Machine-learning estimates, not calculations

* trigonal Ti$_6$O(10-10) on top of zircon-type NbBO$_4$(110): estimated r²SCAN+rVV10 (remark: this method failed a lab check: work of separation) work of separation 3.49 J/m^2
* hexagonal Ru(10-11) on top of cubic Fe(111): estimated r²SCAN+rVV10 work of separation 4.54 J/m^2
* fcc Cu(111) on top of tetragonal Tb$_2$O$_2$Te(103): estimated r²SCAN+rVV10 (remark: this method failed a lab check: work of separation) work of separation 1.4 J/m^2
* tetragonal Co$_2$B(101) on top of cubic TaN(100): estimated r²SCAN+rVV10 work of separation 3.42 J/m^2
* cubic SrN$_2$O$_6$(110) on top of cubic AlP(110): estimated r²SCAN+rVV10 work of separation 0.57 J/m^2
* orthorhombic LaYO$_3$(100) on top of orthorhombic ScAlN$_2$(010) [wurtzite (10-10)]: estimated r²SCAN+rVV10 work of separation 1.79 J/m^2
* hexagonal TaB$_2$(10-12) on top of tetragonal Nb$_5$Se$_4$(110): estimated r²SCAN+rVV10 work of separation 2.05 J/m^2
* hexagonal MoN(11-20) on top of trigonal Ti$_2$O(0001): estimated r²SCAN+rVV10 work of separation 5.92 J/m^2
* P63/mmc Ti2AlN(0001) on P42/mnm MoO2(001): estimated r²SCAN+rVV10 work of separation 4.3 J/m^2
* α-W(110) on top of tetragonal PtS(100): estimated r²SCAN+rVV10 (remark: this method failed a lab check: work of separation) work of separation 2.93 J/m^2
* hexagonal TaSi$_2$(0001) on top of CsCl-type TiRe(100): estimated r²SCAN+rVV10 work of separation 5.37 J/m^2
* hexagonal Zr$_5$Si$_3$(0001) on top of 1T-PtTe$_2$(0001): estimated r²SCAN+rVV10 work of separation 2.09 J/m^2
* interface between Pb(111) and rhombohedral perovskite-structured LaAlO$_3$(10−14): estimated r²SCAN+rVV10 (remark: this method failed a lab check: a work of adhesion's change between two substrates) work of separation 0.5 J/m^2
* hexagonal Re(0001) on top of rhombohedral Sb(0001): estimated r²SCAN+rVV10 work of separation 1.87 J/m^2
* Pnma Ni2Ge(100) on Pm-3m NdZn(100): estimated r²SCAN+rVV10 work of separation 3.33 J/m^2
* Pm-3n Nb3Ge(100) on Im-3m Cs(110): estimated r²SCAN+rVV10 work of separation 0.94 J/m^2
* cubic CdSe(110) on top of tetragonal SrMoO$_4$(112): estimated r²SCAN+rVV10 work of separation 0.37 J/m^2
* Pm-3n V3Sb(111) on P42/nmc Nb4O5(201): estimated r²SCAN+rVV10 work of separation 2.77 J/m^2
* hexagonal HfB$_2$(10-11) on top of orthorhombic PtSi(100): estimated r²SCAN+rVV10 work of separation 3.21 J/m^2
* cubic SrTiO$_3$(110) on top of cubic SiC$_2$N$_4$(110): estimated r²SCAN+rVV10 work of separation 0.96 J/m^2
* monoclinic NiPS$_3$(001) on top of PuBr3-type DyCl$_3$(021): estimated r²SCAN+rVV10 work of separation 0.18 J/m^2
* high-temperature hexagonal BaAl$_2$O$_4$(0001) on top of rhombohedral Ca$_2$AsI(0001): estimated r²SCAN+rVV10 work of separation 0.24 J/m^2
* Im-3m W(100) on P-43m Cu3TaSe4(100): estimated r²SCAN+rVV10 (remark: this method failed a lab check: work of separation) work of separation 2.22 J/m^2
* orthorhombic Nb$_3$B$_4$(001) on top of orthorhombic V$_3$B$_4$(110): estimated r²SCAN+rVV10 work of separation 4.28 J/m^2